Estimates for ideal, clean interfaces

tetragonal NbRu(110) on a hexagonal Li₃As(101̄1) substrate
functional: estimated r²SCAN+rVV10
remark: this method failed a lab check: work of separation
work of separation: 1.97 J/m²